Learned estimates of DFT results for known or invented materials (not simulated directly).

Crystal	Space group	System	Method	Result
AgCd2AlSe4	Cm, monoclinic	-	ML-r2SCAN+rVV10	K0 53 GPa
Ra2LaTaO6	Fm-3m	-	ML-PBE0	high-frequency dielectric constant 4.07
CaAgCoF6	I4/mmm, tetragonal	-	ML-r2SCAN+U	me* 25.6 m_e
Ba2NbN3	P-1, triclinic	neutral vacant Nb site, Nb-rich chemical potentials	ML-r2SCAN meta-GGA	E_form 7.55 eV